Surrogate-model predictions

| compound | space group | case | method | result |
|---|---|---|---|---|
| hexagonal La2O3 | - | Be_La–O_i complex | estimated HSE | binding energy (positive if they attract) (between neutral defects) 0.48 eV |
| 4H-SiC | P63mc | interstitial Be next to interstitial N | ML-HSE | binding energy (positive if they attract) (Be_i(0) + N_i(-1) → Be_i–N_i(-1)) 1.54 eV |
| AlN | - | B_Al–Cl_N complex | ML-HSE | binding energy (positive if they attract) (Fermi level at the conduction band's bottom) 1.59 eV |
| monoclinic HfO2 | P21/c | F on O's site next to Nb on Hf's site | ML-estimated HSE | binding energy (positive if they attract) (Fermi level at the conduction band's bottom) 0.27 eV |
| InP | - | Cd_In–Li_In complex | ML-HSE | binding energy (positive if they attract) (between neutral defects) 0.57 eV |
| θ-Al2O3 | C2/m | C_Al–Mg_Al complex | surrogate HSE | binding energy (positive if they attract) (between neutral defects) 4.9 eV |
| GaN | - | Ca_Ga–Ti_Ga complex | surrogate HSE | binding energy (positive if they attract) (Ca_Ga(-1) + Ti_Ga(+1) → Ca_Ga–Ti_Ga(0)) 0.73 eV |
| MgO | - | Hf_Mg–P_Mg complex | ML-predicted HSE | binding energy (positive if they attract) (between neutral defects) 2.38 eV |
| Ge | - | interstitial Na atom neighboring an interstitial vanadium atom | ML-estimated HSE | binding energy (positive if they attract) (Na_i(+1) + vanadium_i(+1) → Na_i–vanadium_i(+2)) 0.04 eV |
| rhombohedral AlLaO3 | - | F_O–P_O complex | surrogate HSE | binding energy (positive if they attract) (F_O(+1) + P_O(+5) → F_O–P_O(+6)) -0.44 eV |
| β-Ga2O3 | C2/m | Zn on Ga's site next to interstitial N | surrogate HSE | binding energy (positive if they attract) (between neutral defects) 2.15 eV |
| argutite (GeO2) | - | Cl_O–Si_Ge complex | ML-estimated HSE | binding energy (positive if they attract) (Cl_O(+1) + Si_Ge(0) → Cl_O–Si_Ge(+1)) -0.03 eV |
| monoclinic O2Zr | - | Cd_Zr–La_Zr complex | estimated HSE | binding energy (positive if they attract) (Cd_Zr(+1) + La_Zr(+1) → Cd_Zr–La_Zr(+2)) 0.75 eV |
| wurtzite BeO | - | Ge_Be–K_Be complex | ML-predicted HSE | binding energy (positive if they attract) (between neutral defects) 3.55 eV |
| quartz (O2Si) | P3221 | N_O–Zn_Si complex | estimated HSE | binding energy (positive if they attract) (between neutral defects) 2.73 eV |
| HfZrO4 | Pc | Ga on Hf's site next to Si on Zr's site, an ordered alloy | estimated HSE | binding energy (positive if they attract) (Ga_Hf(+1) + Si_Zr(+1) → Ga_Hf–Si_Zr(+2)) 0.55 eV |
| Si | - | Ag_Si–Ge_Si complex | ML-predicted HSE | binding energy (positive if they attract) (Ag_Si(+1) + Ge_Si(0) → Ag_Si–Ge_Si(+1)) 0.14 eV |
| β-N4Si3 | - | Al_Si–Sn_Si complex | surrogate HSE | binding energy (positive if they attract) (Al_Si(-1) + Sn_Si(0) → Al_Si–Sn_Si(-1)) -0.09 eV |